Within ML-r2SCAN and r2SCAN+rVV10, Rb2ZrBr4Cl2 [I4/mmm, tetragonal] is found to have an optical dielectric constant of 3.22.

CaY2P [R-3m, rhombohedral] was studied in ML-r2SCAN+rVV10, where its unscreened plasma frequency equals 1.98 eV.

The (10-17) surface plane of Ca3PoO6 [R-3, rhombohedral] was studied in ML-r2SCAN, where its ionization potential (IP) equals 4.69 eV.

Within ML-r2SCAN+rVV10, the (110) surface of Pb3P2S8 [P213] is found to have a surface energy σ of 0.32 J m⁻².

Al8Sb4AsP3 [P-4m2, tetragonal] (temperature: 300 K) was studied in ML-r2SCAN+rVV10, where its phonon thermal conductivity of the isotopically pure crystal equals 35 W/m·K.

Within ML-r2SCAN, RuPt5 [P4/mmm, tetragonal] is found to have a bulk elastic modulus of 277 GPa.

Within ML-r2SCAN+rVV10, Sc2Si2O7(110) with a Li(110) overlayer (remark: this method failed a lab check) is found to have a W_sep of 1.00 J m⁻².

Within ML-r2SCAN+rVV10 with HSE06 band edges, oxygen-site fluorine in InO (indium monoxide) [P63/mmc, hexagonal] (remark: further charges may be stable) is found to have a (0/-1) CTL above the VBM of 1.58 eV.

Ge3Si11As42S44 glass was studied in an ML model of a learned potential, where its density equals 2.95 g cm⁻³.

Within ML-r2SCAN, Nb2VC2 [C2/m, monoclinic] is found to have an estimated band gap of 0.00 eV.

Within ML-r2SCAN with HSE06 band edges, an oxygen interstitial in Na5TcO6 [C2/m, monoclinic] (remark: further charges may be stable) is found to have a (+1/0) CTL above the VBM of 1.62 eV.

SiZr on top of amorphous ZrO2 was studied in ML-r2SCAN (remark: a learned potential made the glass; this method failed a lab check), where its EWF equals 3.77 eV.

BaLa5AlO2Te [P4/mmm, tetragonal] was studied in ML-r2SCAN+rVV10, where its bulk elastic modulus equals 64 GPa.

Sulfur-site fluorine in Ag2GaAlS4 [I-4, tetragonal] (at the defect's most favorable μ limit) was studied in ML-r2SCAN with HSE06 band edges (remark: further charges may be stable), where its formation energy ΔEf with the Fermi level at the center of the bandgap equals 1.70 eV.

The (102) surface plane of RhRuSi [P42/mmc, tetragonal] was studied in ML-r2SCAN, where its WF equals 4.84 eV.

Ba2Sn3Ta4O18 [P21/c] was studied in ML-r2SCAN, where its electron effective mass equals 1.06 mₑ.